These calculated values have been blurred a little, so none is exact.

Approximate HSE06 pair binding energy (positive = bound) for neutral defects for the C–vacancy complex (CAl–VO) in alpha-alumina (R-3c, no. 167) (remark: C_Al–v_O can rearrange into a lower defect): 1.9 eV.
Based on approximate HSE06, the pair binding energy (positive = bound) for neutral defects for the Ca–Si complex (CaGa–SiGa) in GaN (gallium nitride) is estimated at 2.82 eV.
Density functional theory with approximate HSE06 puts the pair binding energy (positive = bound) for neutral defects for the Ga–Se complex (GaAs–SeAs) in GaAs (gallium arsenide) at 1.4 eV.
Our approximate HSE06 estimate of the pair binding energy (positive = bound) for neutral defects for the O–S complex (OC–SC) in 4H-silicon carbide (P6_3mc, no. 186) is 0.7 eV.
Evaluating the pair binding energy (positive = bound) for neutral defects for the La–Sr complex (LaZr–SrZr) in monoclinic zirconia (remark: the host may rearrange around La_Zr–Sr_Zr(0); the host may rearrange around Sr_Zr(0)) with approximate HSE06 gives about 0.3 eV.
We consider the Mg–Sr complex (MgHf–SrHf) in HfZrO4 (HZO) (Pc, no. 7, chemically ordered alloy) (remark: the host may rearrange around Mg_Hf(0)), for which the approximate HSE06 pair binding energy (positive = bound) for neutral defects is about 1.2 eV.
Note that the approximate HSE06 pair binding energy (positive = bound) for neutral defects for Mg on Hf's site next to Sn on Hf's site in monoclinic HfO2 (P21/c) is about -0.1 eV.
Here the pair binding energy (positive = bound) for neutral defects for the Sb–Ta complex (SbSn–TaSn) in tetragonal rutile tin dioxide is given by approximate HSE06 as -0.14 eV.
This section concerns the Sb–Sb complex (SbGe–SbGe) in argutite (germanium dioxide), whose pair binding energy (positive = bound) for neutral defects in approximate HSE06 is about -0.10 eV.
For the N–Y complex (NO–YSn) in tetragonal tin monoxide (remark: N_O–Y_Sn(0) has rearranged away from the named sites), the pair binding energy (positive = bound) for neutral defects at the approximate HSE06 level of theory is 1.31 eV.
Approximate HSE06 predicts the pair binding energy (positive = bound) for neutral defects for the vacancy–H complex (V_{As}–H_{i}) in AlAs (aluminum arsenide) to be 2.63 eV.
Entry for the C–F complex (CO–FO) in HfO2 (hafnium oxide) (Pca2_1, no. 29): approximate HSE06 pair binding energy (positive = bound) for neutral defects = 2.43 eV.
Here the pair binding energy (positive = bound) for neutral defects for Ge on Ga's site next to interstitial H in wurtzite GaN (P63mc) is given by approximate HSE06 as 1.52 eV.
Question: For the Cl–Ge complex (ClO–GeZr) in monoclinic zirconia (P2_1/c, no. 14), what is the pair binding energy (positive = bound) for neutral defects in approximate HSE06? Answer: 1.67 eV.
